monoclinic Be2HgTe3(310) [No. 9] / ML-r2SCAN+rVV10 / ionisation energy: 5.42 eV
monolayer SnSe on Ag(111) / ML-r2SCAN+rVV10 with HSE06 band edges (remark: this method failed a lab check) / n-type Schottky barrier height: 0.69 eV